Compound & Space group & System & Functional & Remark & Result \\
\hline
amorphous germanium-antimony-sulfur (7 at.% Ge, 9 at.% Sb and 84 at.% S) & - & - & ML-r²SCAN+D3 & a learned potential made the glass & estimated Eg (without band tails) 2.04 eV \\
RbPa3O8 (rubidium protactinium oxide) & P-3m1 & (0001) surface plane & ML-r²SCAN+rVV10 & - & valence band maximum below the vacuum level 3.59 eV \\
Rb3Sr2USe6 (rubidium strontium uranium selenide) & C2/m & - & ML-r2SCAN & - & ion-clamped dielectric constant (r²SCAN) 4.60 \\
amorphous Ni39Hf39Al22 oxide & - & - & ML-r²SCAN with HSE06's shift & a learned potential made the glass; this method failed a lab check & estimated optical band gap (Tauc) 4.76 eV \\